Machine-learning estimates, not calculations

* TmAu(110)/PdAs₂(100) junction: ML-r²SCAN+rVV10 work of separation (WoS) 2.41 J/m²
* Mo₂B(001)/ZrOS(100) junction: ML-r²SCAN+rVV10 (remark: this method failed a lab check: work of separation) work of separation (WoS) 3.13 J/m²
* Ti₂O₃(0001)/Ti₃AlC₂(0001) junction: ML-r²SCAN+rVV10 work of separation (WoS) 3.32 J/m²
* Au(111)/Ru₄Si₃(010) junction: ML-r²SCAN+rVV10 work of separation (WoS) 2.73 J/m²
* R-3c RhF3(01-12) on Ima2 Ca2Ga2O5(010): ML-r²SCAN+rVV10 work of separation (WoS) 2.22 J/m²
* GaS(0001)/Sr₂PdO₃(001) junction: ML-r²SCAN+rVV10 work of separation (WoS) 0.41 J/m²
* Pm-3m Ti3InN(110) on Pnma LaLuO3(100): ML-r²SCAN+rVV10 (remark: this method failed a lab check: work of separation) work of separation (WoS) 2.52 J/m²
* Ce(111) on Y2Si2O7(111) (thortveitite structure): ML-r²SCAN+rVV10 (remark: this method failed a lab check: a work of adhesion's change between two substrates) interfacial cleavage energy 1.51 J/m²
* P-62m Pd2Ge(11-21) on Pm-3n Cr3Si(110): ML-r²SCAN+rVV10 work of separation (WoS) 3.98 J/m²
* Pt₂Si(100)/PbClF(001) junction: ML-r²SCAN+rVV10 (remark: this method failed a lab check: work of separation) work of separation (WoS) 0.45 J/m²
* MgSc₂S₄(100)/Si(100) junction: ML-r²SCAN+rVV10 work of separation (WoS) 1.32 J/m²
* interface between Pb(111) and δ-MoN-structured MoN(101̄1): ML-r²SCAN+rVV10 (remark: this method has passed no lab check, and failed one on pairs that react) interfacial cleavage energy 1.65 J/m²
* Co₂B(211)/TaB₂(101̄1) junction: ML-r²SCAN+rVV10 work of separation (WoS) 3.97 J/m²
* YB₆(110)/MgB₇(010) junction: ML-r²SCAN+rVV10 (remark: this method failed a lab check: work of separation) work of separation (WoS) 3.04 J/m²
* P-3m1 TiTe2(0001) on P42/mnm MoO2(100): ML-r²SCAN+rVV10 work of separation (WoS) 0.34 J/m²
* interface between V(110) and Mo-terminated rhombohedral MoB2-structured MoB₂(0001): ML-r²SCAN+rVV10 (remark: this method has passed no lab check, and failed one on pairs that react) interfacial cleavage energy 5.1 J/m²